a-Ca–Hf–Ti–Te–O (15.8 at.% Ca, 12.4 at.% Hf, 7.3 at.% Ti, 3.1 at.% Te and 61.4 at.% O) | ML-r2SCAN+rVV10 (remark: a learned potential made the glass) | energy of formation -3.31 eV/atom
Zn4TiO5(0 0 1) surface [#2] | ML-r2SCAN+U | E_vac − EF 3.98 eV
SrRhPdInPb(2 0 1) surface [#129] | ML-DFT (r2SCAN) | surface energy γ 0.90 J m-2
Th3Mg3Bi2P4 [#4], Tb_Bi | ML-r2SCAN with HSE06 band edges (remark: further charges may be stable; 4f levels left out) | (0/1+) level relative to the valence band maximum 0.51 eV